Estimates for ideal, clean interfaces

## orthorhombic V2C(010) covered by γ′-Cu3Al(100)
ML-predicted r2SCAN+rVV10 results
work of separation per unit area: 3.7 J m-2

## Sn(100) on HfSiO4(100) (zircon structure)
ML-predicted r2SCAN+rVV10 results
remark: this method failed a lab check: a work of adhesion's change between two substrates
interface separation energy: 0.53 J m-2

## orthorhombic Sr2In2O5(100) covered by cubic InAs(100)
ML-predicted r2SCAN+rVV10 results
work of separation per unit area: 2.59 J m-2

## monoclinic Pd5B2(100) covered by monoclinic Pd7Se2(100)
ML-predicted r2SCAN+rVV10 results
work of separation per unit area: 3.31 J m-2

## P-3m1 Ta2C(0001) on R-3m Ba2PCl(0001)
ML-predicted r2SCAN+rVV10 results
remark: this method failed a lab check: work of separation
work of separation per unit area: 0.87 J m-2

## rhombohedral SmSI(0001) covered by rhombohedral RbTmO2(0001)
ML-predicted r2SCAN+rVV10 results
work of separation per unit area: 0.28 J m-2

## fcc Pt(110) covered by tetragonal Mo3B2(100)
ML-predicted r2SCAN+rVV10 results
work of separation per unit area: 5.55 J m-2

## hexagonal Nb4AlC3(0001) covered by hexagonal La10Si8O3(10-10)
ML-predicted r2SCAN+rVV10 results
work of separation per unit area: 2.8 J m-2

## cubic YMg(100) covered by β-Mo2N(101)
ML-predicted r2SCAN+rVV10 results
work of separation per unit area: 3.4 J m-2

## cubic YZn(110) covered by cubic NiAl(110)
ML-predicted r2SCAN+rVV10 results
work of separation per unit area: 2.77 J m-2

## Zn(0001)/O-ended PtCoO2(0001)
ML-predicted r2SCAN+rVV10 results
remark: this method has passed no lab check, and failed one on pairs that react
interface separation energy: 2.69 J m-2

## cubic SrMg(110) covered by trigonal Ta2C(01-11)
ML-predicted r2SCAN+rVV10 results
work of separation per unit area: 1.91 J m-2

## cubic Co2MnSi(211) covered by fcc Pt(111)
ML-predicted r2SCAN+rVV10 results
work of separation per unit area: 4.36 J m-2

## Fd-3m LiGa(100) on R-3c Zr3O(11-23)
ML-predicted r2SCAN+rVV10 results
work of separation per unit area: 2.61 J m-2

## Au(111)/LaInO3(100)
ML-predicted r2SCAN+rVV10 results
remark: this method failed a lab check: a work of adhesion's change between two substrates
interface separation energy: 0.94 J m-2

## orthorhombic W2C(101) covered by tetragonal MoSi2(101)
ML-predicted r2SCAN+rVV10 results
work of separation per unit area: 4.05 J m-2